Estimates, from a fitted model

# ML-estimated highest phonon frequency [cm⁻¹]; ML-estimated Debye temperature [K]; ML-estimated hardness [GPa]
FeAg₆IO₈ is 611, 248, 2.6
Al₀.₁₅Fe₀.₈₅O₃Tb is 689, 488, 9
Pt0.88Mn0.12O2 is 744, 382, 11
HoCrSe₃ is 262, 263, 3.3
Rb2AgHgCl6 is 285, 158, 0.9
orthorhombic CaNiAsHS₅ (#19) is 1041, 289, 2.5
FeCoO₂ is 549, 460, 5.0
rhombohedral K₃AsS₃ (#161) is 374, 203, 0.69
PdCdO₂ is 557, 316, 4.9
Gd₄As₃ is 203, 238, 3.7
H3La9B8O27 (P-62m) is 1990, 420, 6.9
Ba₄MnTiO₈ is 673, 364, 6.6
I₂O₇ is 910, 275, 3.0
orthorhombic InErO₃ (#62) is 627, 412, 8
tetragonal Ba₂SrWS₆ (#87) is 470, 207, 2.5
YVMoO₇ is 1006, 352, 4.4
YAgSe2 is 198, 215, 1.6
Na2Ni(WO4)2 is 919, 372, 4.9
Na2Mg(WO4)2 is 935, 341, 4.4
Nd₃FeWO₉ is 792, 404, 7.5
K₃Se₃Au is 258, 155, 0.8
Yb₈InCo₂Se₁₆S is 267, 210, 2.9
AgSe₂S₂H₄IO₂ is 2146, 170, 0.9
Ca₂MgMoO₆ is 803, 565, 9
VP₂Se₆.₉₈Te₀.₀₂ is 511, 160, 1.5
LiPt₆ is 278, 273, 2.1
Si0.7Ge0.3O2 is 1141, 497, 10
tetragonal Sc₄Ge₂S₃O₇ (#141) is 724, 475, 6.5
Re3Sb7 is 229, 288, 5.2
Cs4Se5O12 is 858, 185, 1.4
cubic Ba₁.₈Sr₀.₂NaIO₆ (#225) is 725, 378, 4.4
Zn₂Ga₂Cu₂PbO₈ is 697, 363, 5.6